ML-r2SCAN with HSE06's shift predicts that amorphous gallium-germanium-phosphorus (35 at.% Ga, 54 at.% Ge and 11 at.% P) (remark: a learned potential made the glass; this method failed a lab check) has an estimated Tauc gap of 0.8 eV. ML-DFT (r2SCAN) predicts that YAg4Al8 (space group Pmma) has a bulk modulus of 96 GPa. ML-r2SCAN+rVV10 gives the CaF₂(111)–Rh(111) interface (remark: this method failed a lab check) a work of separation of 0.6 J/m². ML-DFT (r2SCAN) predicts that VIr₈ (space group I4/mmm) has a shear modulus of 229 GPa. ML-r2SCAN+rVV10 with HSE06 band edges predicts that PtSe₂ monolayer contacted by VN(100) (remark: this method failed a lab check) has an electron barrier of 0.5 eV. an ML model of the study of a defect (r2SCAN, against HSE06's band edges) gives interstitial H in CaPS (space group Pnma) (remark: further charges may be stable) a defect's formation energy in mid-gap, under the growth that favours it of 1.3 eV. ML-r2SCAN+rVV10 predicts that CsInSb₂ (space group C2/c) has an estimated band gap of 0.7 eV. ML-DFT (PBEsol) predicts that Cs₂Br (space group P3̄m1) has a phonon-limited resistivity at 300 K of 23 μΩ cm. ML-DFT (r2SCAN) predicts that the NaSrSb₂(110) surface (space group P4/mmm) has a work function of 3.2 eV. ML-r2SCAN+rVV10 with HSE06 band edges gives the cubic ScS(100)/tetragonal HgCdTe₂(001) [zincblende (100)] contact (remark: this method failed a lab check) an electron barrier of -0.5 eV. ML-r2SCAN on a learned potential's paths gives lanthanum vacancy hopping in lanthanum gallium oxide (LaGaO₃) (space group R3̄c) (ion charge: 3, path: the easiest) a migration barrier of 3.8 eV. ML-DFT (r2SCAN) gives the YMgAlGeO₆(110) surface (space group P2₁/c) an ionization energy of 6.7 eV. ML-r2SCAN+rVV10 with HSE06 band edges predicts that the orthorhombic inverse perovskite Sr₃SiO(100)/hexagonal WSe₂(0001) heterojunction has a valence offset (film less substrate) of 1.1 eV. ML-r2SCAN and HSE06 gives Ba₂CeFe₂O₆ (space group R3̄m) an electronic permittivity of 4.6. ML-hybrid DFT (HSE06) predicts that strontium monoaluminate (SrAl₂O₄) (space group P2₁/m) has an estimated band gap of 6.5 eV. ML-r2SCAN+rVV10 gives amorphous B60Al40 oxynitride with 50% N (remark: a learned potential made the glass) a formation energy of -1.9 eV/atom. ML-r2SCAN+U predicts that BaGe₂VO₇ (space group Pbca) has a hole mass of 21 m_e. ML-r2SCAN+rVV10 with HSE06 band edges gives C2/m NbAs2(001) on F-43m GaAs(110) (remark: this method failed a lab check) an electron barrier of 0.9 eV. ML-DFT (r2SCAN) gives LiTbS₂ (space group R3̄m) (remark: without LO-TO splitting) a top optical phonon of 310 cm-1. ML-hybrid DFT (HSE06) gives amorphous germanium-arsenic-selenium-sulfur (26 at.% Ge, 27 at.% As, 32 at.% Se and 15 at.% S) (remark: a learned potential made the glass) an estimated gap without tail states of 2.0 eV. ML-r2SCAN+U gives Ca₂NiRuO₆ (space group P2₁/m) an estimated band gap of 0.0 eV. ML-HSE06+SOC predicts that an In₀.₃₁₂₅Al₀.₆₈₇₅As₀.₃₁₂₅Sb₀.₆₈₇₅/Al₀.₄₃₇₅In₀.₅₆₂₅As heterostructure, (001) orientation, at the in-plane lattice constant of Al₀.₀₆₂₅Ga₀.₉₃₇₅Sb (remark: this method failed a lab check) has a hole barrier from the first layer into the second of 0.3 eV. ML-r2SCAN+rVV10 predicts that amorphous La67Al33 oxide (remark: a learned potential made the glass) has a Young's modulus of 86 GPa. ML-r2SCAN+rVV10 with HSE06 band edges gives the Brᵢ defect in CsCoBr₃ (space group P6₃/mmc) (remark: further charges may be stable) a transition level above valence band (+1/0) of 1.1 eV. ML-DFT (PBEsol) predicts that Sr₂MgIn₃ (space group Fmmm) has a phonon-limited resistivity at 300 K of 35 μΩ cm. ML-DFT (r2SCAN) gives Ca2CeO4 (space group Pbam) an electronic permittivity of 4.1. ML-r2SCAN with HSE06's shift gives a-Nb₁₄.₁Zr₁₁.₂Bi₆.₇O₆₇.₉ (remark: a learned potential made the glass; this method failed a lab check) an estimated Tauc gap of 4.0 eV. ML-DFT (r2SCAN) predicts that SrZnTeO5 (space group C2/c) has a static permittivity of 11. an ML model of the study of adsorption in HSE06+D4 (starting from r2SCAN's structures) gives the TiRuO₄(010) surface (space group Cmmm) an adsorption energy of S by HSE06+D4 of 0.4 eV. ML-DFT (r2SCAN) gives amorphous zinc-strontium-hafnium-iron alloy (44 at.% Zn, 31 at.% Sr, 17 at.% Hf and 8 at.% Fe) (remark: a learned potential made the glass) a formation energy of 0.0 eV/atom. ML-r2SCAN+rVV10 predicts that PdS₂ monolayer contacted by Sn(100) has a unrelaxed work of separation of 0.4 J/m². ML-r2SCAN+rVV10 gives Sc4HfN5 (space group I4/m) a bulk modulus of 231 GPa.